Machine-learning estimates for known or invented materials:

MnCr2O(PO4)2 in R3 | ML-r2SCAN+U | hole mass: 10.5 m_e
Ca2SbF in No. 64 | ML-r2SCAN+rVV10 | hole mass: 0.42 m_e